Machine-learning estimates, not calculations

estimated HSE06 gives the complex formed by interstitial C and Li incorporated on the Al sublattice (C_i–Li_Al) in sapphire (alumina) (remark: shallow levels aren't counted) a trap depth E_c − E_t (0/-1) of 4.45 eV.

ML-HSE06 predicts that the complex formed by P incorporated on the Sc sublattice and Be incorporated on the Sc sublattice (P_Sc–Be_Sc) in cubic scandium oxide (space group Ia-3) (remark: shallow levels aren't counted) has a trap level E_t − E_v (-1/-3) of 5.05 eV.

ML-r2SCAN gives As hopping between interstitial positions in bixbyite yttrium oxide (space group Ia-3) (singly positive) a migration barrier of 1.06 eV.

ML-estimated r2SCAN predicts that As hopping between interstitial positions in tetragonal zirconia (space group P42/nmc) (triply positive) has a migration barrier of 1.9 eV.

ML-estimated HSE06 gives the complex formed by interstitial Cu and substitutional S (Cu_i–S_Si) in c-silicon a binding energy for neutral defects (energy released on pairing) of 1.14 eV.

estimated HSE06 gives Sb on In's site next to interstitial Cl in zinc-blende InP (space group F-43m) a binding energy for Sb_In[+2] + Cl_i[+1] ⇌ (Sb_In–Cl_i)[+3] (energy released on pairing) of -0.51 eV.

ML-estimated HSE06 predicts that the complex formed by interstitial Be and a Hf vacancy defect (Be_i–v_Hf) in HZO (HfZrO4) (space group Pc) (long-range-ordered alloy) has a binding energy for v_Hf[-4] + Be_i[0] ⇌ (v_Hf–Be_i)[-4] (energy released on pairing) of 1.5 eV.

surrogate HSE06 predicts that the complex formed by a Zn vacancy defect and P incorporated on the Zn sublattice (v_Zn–P_Zn) in zincite (zinc oxide) (remark: shallow levels aren't counted) has a trap level E_t − E_v (+2/+1) of 0.2 eV.

estimated HSE06 predicts that Si on O's site next to a vacancy of In in bixbyite In2O3 (space group Ia-3) (remark: shallow levels aren't counted) has a trap level E_t − E_v (+3/+2) of 2.16 eV.

estimated HSE06 gives the complex formed by interstitial Fe and Sc incorporated on the Al sublattice (Fe_i–Sc_Al) in 2H-aluminum nitride a binding energy for Sc_Al[0] + Fe_i[0] ⇌ (Sc_Al–Fe_i)[0] (energy released on pairing) of 0.44 eV.

ML-predicted HSE06 predicts that the complex formed by Be incorporated on the B sublattice and Ba incorporated on the B sublattice (Be_B–Ba_B) in c-boron nitride (remark: shallow levels aren't counted) has a trap level E_t − E_v (0/-1) of 2.09 eV.

ML-HSE06 gives the complex formed by a Zn-on-S antisite and Ga incorporated on the Zn sublattice (Zn_S–Ga_Zn) in zinc-blende ZnS (space group F-43m) a binding energy for Ga_Zn[+1] + Zn_S[-1] ⇌ (Ga_Zn–Zn_S)[0] (energy released on pairing) of 1.42 eV.

surrogate HSE06 gives the complex formed by interstitial N and N incorporated on the As sublattice (N_i–N_As) in zinc-blende aluminum arsenide (space group F-43m) a binding energy for neutral defects (energy released on pairing) of 0.8 eV.

surrogate HSE06 predicts that the complex formed by Sn incorporated on the C sublattice and Ge incorporated on the Si sublattice (Sn_C–Ge_Si) in 4H-silicon carbide (remark: shallow levels aren't counted) has a trap level E_t − E_v (+1/0) of 0.75 eV.

ML-estimated HSE06 gives the complex formed by Ta incorporated on the Si sublattice and As incorporated on the N sublattice (Ta_Si–As_N) in beta-silicon nitride a binding energy for As_N[0] + Ta_Si[0] ⇌ (As_N–Ta_Si)[0] (energy released on pairing) of 0.59 eV.

surrogate HSE06 gives the complex formed by Zr incorporated on the Ga sublattice and As incorporated on the Sb sublattice (Zr_Ga–As_Sb) in zinc-blende gallium antimonide (space group F-43m) a binding energy for As_Sb[0] + Zr_Ga[+1] ⇌ (As_Sb–Zr_Ga)[+1] (energy released on pairing) of 0.12 eV.

ML-HSE06 gives the complex formed by Si incorporated on the N sublattice and As incorporated on the N sublattice (Si_N–As_N) in wurtzite gallium nitride a binding energy for Fermi energy at mid-gap (energy released on pairing) of 0.41 eV.

ML-predicted HSE06 gives the complex formed by interstitial H and interstitial H (H_i–H_i) in zinc-blende gallium arsenide (space group F-43m) a binding energy for neutral defects (energy released on pairing) of 2.78 eV.

ML-HSE06 gives the complex formed by interstitial Li and Mg incorporated on the Zn sublattice (Li_i–Mg_Zn) in IGZO (InGaZnO4) (space group P2/m) (long-range-ordered alloy) a binding energy for neutral defects (energy released on pairing) of -0.03 eV.

surrogate HSE06 gives vanadium migration by the interstitial mechanism in BAs (space group F-43m) (zinc-blende, charge +1) a migration barrier of 2.43 eV.

estimated HSE06 predicts that O on Se's site next to Sc on W's site in 2H-WSe2 (space group P63/mmc) has a binding energy for Fermi energy at the conduction band edge (energy released on pairing) of 0.6 eV.

surrogate r2SCAN predicts that the Hf–vacancy pair moving on the Zn sublattice in zinc-blende ZnSe (space group F-43m) (singly negative) has a migration barrier of 1.66 eV.

surrogate HSE06 gives the complex formed by P incorporated on the Ge sublattice and Mo incorporated on the Ge sublattice (P_Ge–Mo_Ge) in alpha-quartz germanium dioxide a binding energy for Mo_Ge[0] + P_Ge[+1] ⇌ (Mo_Ge–P_Ge)[+1] (energy released on pairing) of 0.4 eV.

ML-predicted r2SCAN predicts that the Al–vacancy pair moving on the Si sublattice in orthorhombic nickel monosilicide (space group Pnma) has a migration barrier of 1.7 eV.

ML-estimated HSE06 gives Mo migration by the interstitial mechanism in SrTiO3 (space group I4/mcm) (tetragonal, charge +4) a migration barrier of 2.5 eV.

estimated HSE06 predicts that the complex formed by interstitial C and Na incorporated on the Si sublattice (C_i–Na_Si) in alpha-quartz silica has a binding energy for Na_Si[-1] + C_i[+1] ⇌ (Na_Si–C_i)[0] (energy released on pairing) of 4.66 eV.

ML-r2SCAN gives P migration by the interstitial mechanism in BeO (space group P63mc) (wurtzite, charge +1) a migration barrier of 1.77 eV.

ML-HSE06 gives S hopping between interstitial positions in rhombohedral yttrium oxyfluoride (space group R-3m) (net charge 0) a migration barrier of 1.12 eV.

ML-predicted HSE06 predicts that the complex formed by Ta incorporated on the Si sublattice and Se incorporated on the O sublattice (Ta_Si–Se_O) in hafnon (hafnium silicate) has a binding energy for Fermi energy at the conduction band edge (energy released on pairing) of 0.67 eV.

surrogate HSE06 predicts that interstitial Cu next to interstitial N in monoclinic HfO2 (space group P21/c) (remark: shallow levels aren't counted) has a trap level E_t − E_v (+5/+4) of 0.53 eV.

ML-predicted HSE06 gives the complex formed by N incorporated on the O sublattice and Hf incorporated on the Ti sublattice (N_O–Hf_Ti) in anatase (titanium dioxide) a binding energy for neutral defects (energy released on pairing) of -0.14 eV.

ML-predicted HSE06 gives the complex formed by interstitial Na and interstitial Fe (Na_i–Fe_i) in α-germanium (remark: shallow levels aren't counted) a trap level E_t − E_v (+2/+1) of 0.2 eV.